ML estimates for real and hypothetical materials (not first-principles results):

Calculations on the BaS(100) [Fm-3m]/WSe2(0001) [P63/mmc] interface with ML-r2SCAN+rVV10 with HSE06 band edges yield a VBO (BaS relative to WSe2) of -0.09 eV.
Calculations on Ge8SeS4O3 (space group P6322) with ML-r2SCAN+rVV10 yield a compression modulus of 28.1 GPa.
With ML-HSE06, we obtain for FeV2Te4 (space group C2/m) an estimated electronic band gap of 0.00 eV.
With ML-r²SCAN, we obtain for YMgCu2Si4Pt2 (space group Amm2) a ΔE_f of -0.61 eV per atom.
With ML-PBEsol, we obtain for Fe5CoGaGe (space group R-3m) a compression modulus of 203 GPa.
With ML-r²SCAN, we obtain for ZrIr2Pd (space group P4/mmm) a shear elastic modulus of 140 GPa.
With ML-r²SCAN, we obtain for a dilute Y impurity in Ca (calcium) (space group Fm-3m) a heat of solution ΔH_sol from the pure element of 0.68 eV.
With ML-r2SCAN+rVV10, we obtain for Ca4Cd3Pb (space group Im-3m) a ΔE_f of -0.47 eV per atom.
With ML-HSE06, we obtain for a (21-2)-oriented TiPoO4 surface (space group P2/c) (from the bulk band edges) an ionization potential of 7.00 eV.
Calculations on Hf2O(SbO4)2 (space group C2/m) with ML-r²SCAN (remark: without LO-TO splitting) yield a highest optical phonon frequency at Γ of 878 1/cm.
With ML-r²SCAN, we obtain for Na2HgCl4·H2O (space group Pbam) (remark: without LO-TO splitting) a highest optical phonon frequency at Γ of 3775 1/cm.
Calculations on the SiGe (87.5% Ge)/SiGe (31.25% Ge) heterojunction, (001) orientation, at the in-plane lattice constant of Si0.3125Ge0.6875 with ML-HSE06 + spin-orbit coupling (remark: this method failed a lab check) yield a VBO (Si0.125Ge0.875 relative to Si0.6875Ge0.3125) of 0.41 eV.